Pt3Sn (111) in contact with ZnF2 (110)
functional: ML-r2SCAN+rVV10 with HSE06 band edges
electron Schottky barrier: 1.5 eV